{"formula": "glassy Sb14Se44S42", "xc": "ML-r2SCAN with HSE06's shift", "remark": "a learned potential made the glass; this method failed a lab check", "predicted Tauc bandgap Eg [eV]": 1.51}